Formula & Symmetry & System & Method & Remark & Result \\
\hline
Li6BrCl5 & C2/m & - & ML-r2SCAN+rVV10 & without LO-TO splitting & highest-frequency Γ mode without LO–TO splitting 348 cm-1 \\
GaO2H(100) (Pnma) deposited on BaZrO3(110) (Pm-3m) & - & - & ML-r2SCAN+rVV10 with HSE06 band edges & - & valence band offset (GaO2H relative to BaZrO3) -0.8 eV \\
MgY2C2O8 & P2_1/c & - & ML-r2SCAN & - & static εr 11 \\
O3Si2P4 & Pnma & (101) surface & ML-r2SCAN & - & F adsorption energy (r2SCAN) -0.9 eV \\